Within ML-r2SCAN meta-GGA, triclinic GaTlF₆ (space group P1̄) (temperature: 300 K) is found to have an isotopically pure lattice thermal conductivity of 3.3 W/(m K).
the (010) monoclinic CaNd₂Ga₂O₇ surface (space group Cc) (from the bulk band edges) was studied in ML-r2SCAN meta-GGA (remark: 4f levels left out), where its ionization potential equals 6.45 eV.
the (110) tetragonal CoPdZn₂ surface (space group I4/mmm) was studied in ML-RPBE, where its adsorption energy of H by RPBE equals -0.23 eV.
The (110) surface of Co3Cu6Ge7 (space group Cmme) was studied in ML-r2SCAN meta-GGA, where its work function equals 4.64 eV.